Surrogate-model predictions

monoclinic ZrO2, nearest-neighbour pair of the Zr vacancy and an empty Zr lattice site | surrogate HSE06 (remark: shallow levels aren't counted) | location of ε(-2/-3) above the valence band edge: 2.15 eV
wurtzite GaN (space group P63mc), La_Ga substitutional defect as a nearest neighbour of the F_i defect | ML-estimated HSE06 (remark: shallow levels aren't counted) | position of the 0/-1 level above the VBM: 0.8 eV
monoclinic HfO2, first-neighbour pair formed by one Be atom in place of a host Hf atom and an extra Cu atom between lattice sites | estimated HSE06 (remark: shallow levels aren't counted) | transition level above valence band (-1/-3): 5.4 eV
wurtzite ZnO (space group P63mc), interstitial Zn beside a V_O vacancy | ML-estimated HSE06 (remark: shallow levels aren't counted) | +4/+2 level relative to the VBM: 0.42 eV
cuprite Cu2O, Cr at an interstitial site adjacent to Ba substituting for Cu | ML-estimated HSE06 (remark: shallow levels aren't counted) | transition level above valence band (+3/+2): 0.15 eV
c-Si, first-neighbour pair formed by one H atom in an interstitial position and the Co_i defect | ML-HSE06 (remark: shallow levels aren't counted) | +2/0 charge-state transition energy above the VBM: 0.06 eV
zinc-blende BAs, Ti_B-V_As complex | ML-predicted HSE06 (remark: shallow levels aren't counted) | thermodynamic +1/0 level above the valence band: 0.25 eV
wurtzite AlN, complex of substitutional Nb on the Al sublattice and S replacing a N atom | surrogate HSE06 (remark: shallow levels aren't counted) | +3/+2 ionization level above the VBM: 2.16 eV
tetragonal SnO, Y_Sn-Zn_Sn pair | surrogate HSE06 (remark: shallow levels aren't counted) | energy of the +1/0 transition above the valence band top: 0.15 eV
2H-WSe2, Cr_i-Li_i pair | ML-HSE06 (remark: shallow levels aren't counted) | ε(+1/0) − E_V: 1.12 eV
hafnon, HfSiO4, first-neighbour pair formed by K occupying one Si site and the P-on-O substitution | ML-estimated HSE06 (remark: shallow levels aren't counted) | location of ε(-2/-3) above the valence band edge: 4.66 eV
rutile SnO2, nearest-neighbor pair of yttrium on the tin site and indium in place of one tin atom | ML-estimated HSE06 (remark: shallow levels aren't counted) | position of the +1/0 level above the VBM: 0.33 eV
quartz (SiO2) (space group P3221), Cu atom at an interstitial site next to interstitial Cu | estimated HSE06 (remark: shallow levels aren't counted) | 0/-2 ionization level above the VBM: 7.12 eV
zinc-blende GaP, nearest-neighbour configuration of Be substituting for Ga and interstitial Ni | surrogate HSE06 (remark: shallow levels aren't counted) | transition level above valence band (0/-1): 1.02 eV
4H-SiC (space group P63mc), Al on C's site next to P on Si's site | surrogate HSE06 (remark: shallow levels aren't counted) | +2/+1 charge-state transition energy above the VBM: 0.29 eV
cubic diamond (C), beryllium atom occupying a carbon site beside substitutional beryllium on the carbon sublattice | ML-estimated HSE06 (remark: shallow levels aren't counted) | E(-2/-3) − E_VBM: 4.95 eV
CuAu-I ordered InGaAs2, Te on As's site next to W on Ga's site, an ordered alloy | surrogate HSE06 (remark: shallow levels aren't counted) | ε(+2/0) above the valence band maximum: 0.58 eV
zinc-blende ZnSe, Ga replacing a Zn atom paired with a Cr atom at an interstitial site | ML-estimated HSE06 (remark: shallow levels aren't counted) | (+3/+2) level measured from the valence band maximum: 0.1 eV
bulk 2H-MoS2, Al on Mo's site next to Al on Mo's site | surrogate HSE06 (remark: shallow levels aren't counted) | -2/-3 level, VBM-referenced: 0.84 eV
β-Si3N4 (space group P63/m), potassium in place of one silicon atom next to tin in place of one silicon atom | surrogate HSE06 (remark: shallow levels aren't counted) | transition level above valence band (-1/-2): 2.5 eV
sapphire (Al2O3), extra, interstitial Li atom beside a Cd_Al substitution | surrogate HSE06 (remark: shallow levels aren't counted) | +2/+1 level relative to the VBM: 0.22 eV
quartz-type GeO2, nearest-neighbour configuration of O on the Ge sublattice and Sr substituting for Ge | ML-HSE06 (remark: shallow levels aren't counted) | +1/0 level relative to the VBM: 1.42 eV
HfZrO4 (space group Pc), Li_Zr substitution next to the Hf vacancy, an ordered alloy | ML-HSE06 (remark: shallow levels aren't counted) | ε(-1/-2) − E_V: 1.67 eV
bixbyite In2O3, complex of Zr occupying one In site and the S-on-O substitution at nearest-neighbour separation | surrogate HSE06 (remark: shallow levels aren't counted) | ε(+5/+3) referenced to the valence band edge: 0.56 eV
rutile TiO2, interstitial Mn and the Ti interstitial side by side | ML-HSE06 (remark: shallow levels aren't counted) | transition level above valence band (+2/+1): 3.04 eV
InGaZnO4 (space group P2/m), W at a site normally held by In next to the As_Ga substitutional defect, an ordered alloy | surrogate HSE06 (remark: shallow levels aren't counted) | transition level above valence band (+4/+3): 2.01 eV
hexagonal BN, one Na atom in an interstitial position next to Ba occupying one B site | surrogate HSE06 (remark: shallow levels aren't counted) | +1/0 level relative to the VBM: 1.41 eV
orthorhombic Si2N2O, nearest-neighbor pair of an extra, interstitial Cu atom and Te substituting for N | ML-estimated HSE06 (remark: shallow levels aren't counted) | transition level above valence band (0/-2): 5.89 eV
zinc-blende InP, complex of Re on the In site and Se replacing a P atom | ML-estimated HSE06 (remark: shallow levels aren't counted) | transition level above valence band (+3/+2): 0.1 eV
SiGe, ordered as zinc blende (the real alloy is random), complex of a P_Ge substitution and Ru on the Si site | ML-predicted HSE06 (remark: shallow levels aren't counted) | ε(+2/+1) referenced to the valence band edge: 0.01 eV
MgO (space group Fm-3m), Sn_Mg substitutional defect in the first coordination shell of a vacancy left by a missing Mg atom | estimated HSE06 (remark: shallow levels aren't counted) | ε(+1/0) referenced to the valence band edge: 0.45 eV
hexagonal La2O3, C_La substitution next to an extra, interstitial sodium atom | ML-predicted HSE06 (remark: shallow levels aren't counted) | transition level above valence band (-4/-5): 5.18 eV